formula & space group & system & theory & remark & result \\
\hline
hafnium & P6₃/mmc & dilute Al impurity & ML-DFT (r2SCAN) & - & heat of solution from its element -0.63 eV \\
As₂SeS₂ & P2₁/c & N_{S} defect & ML-hybrid DFT (HSE06) & further charges may be stable & transition level above valence band (+1/0) 0.20 eV \\
In₀.₅Al₀.₅As₀.₂₅P₀.₇₅/In₀.₈₇₅Ga₀.₁₂₅As₀.₀₆₂₅P₀.₉₃₇₅ heterostructure on GaAs(110) & - & - & ML-HSE06 with spin–orbit coupling & this method failed a lab check & hole barrier from the first layer into the second -0.30 eV \\
PtSiSb & Pbca & O on Sb's site, in the growth that favours it most & ML-r²SCAN with HSE06 band edges & further charges may be stable & formation energy with Fermi level in mid gap 4.20 eV \\
Sr9Ca2Al4Zn3Ir3O26 & P21 & - & ML-r²SCAN+U & - & hole mass 6.3 m_e \\
Rh₄AuIn₃ & P4/mmm & (Rh_In + In_Rh) defect complex, charge: 0 & ML-DFT (r2SCAN) & - & energy to exchange two nearby atoms 1.68 eV \\
tin in tantalum at 600 K & - & - & ML-DFT (r2SCAN) & - & free energy of segregation to grain boundaries -0.44 eV \\
Mg₂Pt₃Ga & R3̄m & - & ML-DFT (r2SCAN) & - & plasma frequency 4.72 eV \\
MnAl₂Fe₉Ni₆Pt₈ & P4/mbm & - & ML-DFT (r2SCAN) & - & bulk modulus 203 GPa \\
CaPr₂Pt₃Rh₃ & C2 & - & ML-r²SCAN+rVV10 & 4f levels left out & predicted band gap 0.00 eV \\
Cs₂TeSe₃ & P2₁/c & - & ML-r²SCAN and r²SCAN+rVV10 & - & static dielectric constant 6.8 \\
Ga₈SbP₇ & F4̄3m & gallium vacancy migration, ion charge: 3, path: the easiest & ML-r²SCAN on a learned potential's paths & - & migration barrier 2.05 eV \\
PdZn5 & C2/m & (101) surface & ML-DFT (r2SCAN) & - & work function 4.53 eV \\
Ca₃MgCdO₅ & P3m1 & (101̄2) slab & ML-DFT (r2SCAN) & - & ionization energy 4.26 eV \\
Cs2PaSe3 & Imma & - & ML-r²SCAN+rVV10 & - & mean linear thermal expansion at 300 K 17.3 ppm/K \\
amorphous LaSiOxNy (La:Si = 75:25, O:N = 83:17) & - & - & ML-DFT (r2SCAN) & a learned potential made the glass & formation energy -3.07 eV/atom \\
C₃H₅N₂O₄PZn & P2₁/c & carriers: electrons & ML-HSE06 with spin-orbit coupling where it matters & - & mean electron effective mass 5.0 m_e \\
AgZn₂WO₆ & P2₁/c & - & ML-DFT (r2SCAN) & - & formation energy -1.54 eV/atom \\
SrIrGa3 & Cmcm & (100) surface & ML-RPBE & - & adsorption energy of H by RPBE -0.29 eV \\
amorphous Hf57Zr24Au13Ti6 oxide & - & - & ML-r²SCAN with HSE06's shift & a learned potential made the glass; this method failed a lab check & predicted Tauc gap 4.18 eV \\
MgAs2O6 & C2/m & - & ML-r²SCAN+rVV10 & - & bulk modulus 147 GPa \\
largely disordered AlCu/ZrO₂ interface & - & - & ML-DFT (r2SCAN) & a learned potential made the glass & unrelaxed work of separation 2.20 J/m² \\
K4Cu2SbAsS8 & P-4 & (112) surface & ML-DFT (r2SCAN) & - & surface energy 0.27 J/m2 \\
GeSb₂Te₄ (0001) [R3̄m] covered by NaInSe₂ (011̄2) [R3̄m] & - & - & ML-r²SCAN+rVV10 & this method failed a lab check & work of separation 0.22 J/m² \\
c-BN (001)/TiSe interface & - & - & ML-r²SCAN with HSE06 band edges & this method failed a lab check & electron barrier 3.25 eV \\
In in Au at 500 K & - & - & ML-DFT (r2SCAN) & - & free energy of segregation to grain boundaries -0.26 eV \\
GeS (100) [Pnma]/SrCaGe (001) [Pnma] heterointerface & - & - & ML-r²SCAN+rVV10 with HSE06 band edges & - & valence offset (film less substrate) -0.96 eV \\
Si₀.₄₃₇₅Ge₀.₅₆₂₅/Si₀.₂₅Ge₀.₇₅ heterostructure on Ge(110) & - & - & ML-HSE06 with spin–orbit coupling & this method failed a lab check & hole barrier from the first layer into the second -0.11 eV \\
Ba₂Ni₅As₄ & C2/m & - & ML-DFT (r2SCAN) & - & phonon-limited resistivity at 300 K 82 μΩ cm \\
Ba₀.₅Sr₀.₅Sn₀.₅Ge₀.₅O₃/KTa₀.₅Nb₀.₅O₃ heterostructure on Ba₀.₅Sr₀.₅TiO₃(001) & - & - & an ML model of a dielectric-dependent hybrid with spin–orbit coupling & this method failed a lab check & hole barrier from the first layer into the second 0.00 eV \\
NiAl (110)/1L GaTe contact & - & - & ML-r²SCAN+rVV10 & - & unrelaxed work of separation 0.54 J/m² \\
amorphous Si-H-N-C (18 at.% H, 14 at.% N and 7 at.% C, balance Si, 2.032 g/cc) & - & - & ML-DFT (r2SCAN) & a learned potential made the glass & static dielectric constant 11.5 \\